Estimates, from a fitted model

Table. ML-estimated lattice constant a [Å].
Nb₁.₁₂Zr₀.₈₈AlC [P6₃/mmc] | 3.203
HfInNbRuS [Im3̄m] | 5.796
BaLa₂O₆Re [Fm3̄m] | 8.01
TlDyS2 [R-3m] | 3.983
Mg₀.₇Al₀.₁₅Li₀.₁₄₄As₀.₀₀₆B₂ [P6/mmm] | 3.678
HfY3BiP4 [P63/mcm] | 7.88
La₃NbO₁₄Si₂Sr₃ [P321] | 8.86
Li₈P₄Ti [Fd3̄m] | 8.65
Pt₄V₂Zr [I4/mmm] | 6.176
Re₀.₁₅Os₀.₈₅ [P6₃/mmc] | 2.995
CoGeHY [P4/nmm] | 3.959
LiO₁₂S₂V₃ [P6₃] | 7.61
O₉Pr₄Sr₃ [R3] | 6.185
LuNi₁₂ [Fm3̄m] | 7.20
BaNi2Sb1.89P0.11 [I4/mmm] | 4.438
Ca₂InNbZr₆ [P3̄m1] | 7.88
K2PdC0.5N1.5 [P-3m1] | 5.414
Al₂EuPt₂ [I4/mmm] | 4.480
Ba₂NbO₆Rh [Fm3̄m] | 7.56
GaI₂Pt₅ [I4/mmm] | 4.070
LuNiSi [P6₃/mmc] | 5.206
Rb2MnCl2.65Br1.35 [I4/mmm] | 4.854
Ga5Tl3O12 [Ia-3d] | 11.05
In₂Mn₃O₉W [P6₃/mmc] | 5.680